Estimates for ideal, clean interfaces

We ran ML-predicted r2SCAN+rVV10 on P4/mcc TaTe4(110) on P21/m TiS3(10-1) (remark: this method failed a lab check: work of separation) and found that its work of separation per unit area is 0.27 J m-2.
When tetragonal MnAl(201) grown on monoclinic MoO2(100) is calculated with ML-predicted r2SCAN+rVV10, the work of separation per unit area is 2.08 J m-2.
When Fm-3m PaAs(100) on Fd-3m Ge(100) is calculated with ML-predicted r2SCAN+rVV10 (remark: this method failed a lab check: work of separation), the work of separation per unit area is 1.82 J m-2.
When tetragonal Ta2Ni(211) grown on cubic Rb2Se(111) is calculated with ML-predicted r2SCAN+rVV10 (remark: this method failed a lab check: work of separation), the work of separation per unit area is 0.8 J m-2.
When rhombohedral Bi2Te3(0001) grown on monoclinic PbTi3O7(001) is calculated with ML-predicted r2SCAN+rVV10, the work of separation per unit area is 0.29 J m-2.
We ran ML-predicted r2SCAN+rVV10 on hexagonal Co(0001) grown on cubic Ag(110) and found that its work of separation per unit area is 2.38 J m-2.
When hexagonal Ti2InN(0001) grown on trigonal GeO2(10-10) is calculated with ML-predicted r2SCAN+rVV10 (remark: this method failed a lab check: work of separation), the work of separation per unit area is 4.47 J m-2.
When cubic Rb2Se(110) grown on orthorhombic Sc2Se3(001) is calculated with ML-predicted r2SCAN+rVV10, the work of separation per unit area is 0.68 J m-2.
We ran ML-predicted r2SCAN+rVV10 on rhombohedral Ni3Se2(10-11) grown on hexagonal NbSi2(0001) and found that its work of separation per unit area is 2.5 J m-2.
We ran ML-predicted r2SCAN+rVV10 on C2/c Ta6S(10-1) on Pnma YAlO3(001) (remark: this method failed a lab check: work of separation) and found that its work of separation per unit area is 2.25 J m-2.
We ran ML-predicted r2SCAN+rVV10 on hexagonal Ta3AlC2(0001) grown on cubic HfW2(111) and found that its work of separation per unit area is 6.72 J m-2.
We ran ML-predicted r2SCAN+rVV10 on rhombohedral Ti5Al2C3(0001) grown on cubic Sc3InN(111) and found that its work of separation per unit area is 4.04 J m-2.